ML estimates for materials that may not exist.

With ML-r2SCAN+rVV10, we obtain for S$_{16}$H$_{11}$NO in P$\bar{1}$ a hole effective mass of 7.3 m₀.